| Formula | Symmetry | System | Theory | Result |
|---|---|---|---|---|
| Pd7Ag | Pmmm | (001) surface | an ML model of the study of adsorption in HSE06 (starting from r2SCAN's structures) | E_ads of CO (HSE06) -1.9 eV |
| Sr6MgGa2 | Cmm2 | (100) surface | an ML model of the study of adsorption in HSE06+D4 (starting from r2SCAN's structures) | oxygen adsorption energy E_ads at the HSE06-D4 level -2.8 eV |